Estimates, from a fitted model

Table. ML-estimated Debye temperature [K].
Fe5B3 | 640
RuRe14Ta11 | 310
IrTaS4 | 250
Ti3Sb2Pd10 | 240
HgGd2Ge2I4O4 | 170
Ru3NdN2 | 380
BaTi2Sb2 | 240
Te3Ir4Ge4 | 310
Ge2Ru9 | 380
YGaAg | 300
CoP14H8N6O2 | 370
TaPbTe1.34O0.66 | 140
BaAg4As2 | 190
Be13Nd | 900
Sn2Zr3Ba9Se19 | 200
Pt0.65Ir0.35 | 300